ThCr2Si2-type CeIr$_{2}$Si$_{2}$ by ML-DFT (r2SCAN) -> plasma frequency 2.94 eV